Estimates for ideal, clean interfaces

ML-predicted r2SCAN+rVV10 predicts that orthorhombic NiGe(001) covered by hexagonal NdGa2(0001) has an interfacial work of separation of 2.7 J m⁻². ML-predicted r2SCAN+rVV10 gives orthorhombic SrSi6N8(100) covered by tetragonal IrO2(100) (remark: this method failed a lab check: work of separation) an interfacial work of separation of 2.9 J m⁻². ML-predicted r2SCAN+rVV10 predicts that tetragonal FePt(001) covered by orthorhombic Ru4Si3(001) has an interfacial work of separation of 4.1 J m⁻². ML-predicted r2SCAN+rVV10 predicts that P63/m Ti3Se4(10-10) on P42/nmc HfO2(100) (remark: this method failed a lab check: work of separation) has an interfacial work of separation of 1.7 J m⁻². ML-predicted r2SCAN+rVV10 gives I-4 Cu2ZnSnS4(001) on I4/mmm BaO2(001) an interfacial work of separation of 0.8 J m⁻². ML-predicted r2SCAN+rVV10 gives R-3m MoB2(10-11) on P-6m2 InSe(0001) (remark: this method failed a lab check: work of separation) an interfacial work of separation of 1.2 J m⁻². ML-predicted r2SCAN+rVV10 gives cubic SmRh(100) covered by cubic NbN(100) an interfacial work of separation of 2.9 J m⁻². ML-predicted r2SCAN+rVV10 predicts that cubic LiZn(100) covered by rhombohedral Zr3O(11-23) has an interfacial work of separation of 2.4 J m⁻². ML-predicted r2SCAN+rVV10 predicts that Im-3m Na(100) on P-3m1 La2O2S(0001) (remark: this method failed a lab check: work of separation) has an interfacial work of separation of 0.4 J m⁻². ML-predicted r2SCAN+rVV10 predicts that cubic TbMg(110) covered by tetragonal Pd4S(100) has an interfacial work of separation of 3.8 J m⁻². ML-predicted r2SCAN+rVV10 predicts that rhombohedral Mo3Te4(10-11) covered by orthorhombic YGe(001) has an interfacial work of separation of 1.2 J m⁻². ML-predicted r2SCAN+rVV10 predicts that Os(0001) on LiNbO3(11−20) (lithium niobate structure) (remark: this method failed a lab check: a work of adhesion's change between two substrates) has an interfacial work of separation of 1.5 J m⁻². ML-predicted r2SCAN+rVV10 gives rhombohedral Ba3Nb2O8(0001) covered by cubic MgAg(111) (remark: this method failed a lab check: work of separation) an interfacial work of separation of 0.4 J m⁻². ML-predicted r2SCAN+rVV10 predicts that the B-ended YB2(0001) (aluminium diboride type)–Ti(0001) interface (remark: this method has passed no lab check, and failed one on pairs that react) has an interfacial work of separation of 7 J m⁻². ML-predicted r2SCAN+rVV10 gives rhombohedral ZnTiO3(10-14) covered by cubic CdS(110) an interfacial work of separation of 0.7 J m⁻². ML-predicted r2SCAN+rVV10 predicts that tetragonal Sr2Nb5O9(001) covered by cubic La(100) has an interfacial work of separation of 2 J m⁻².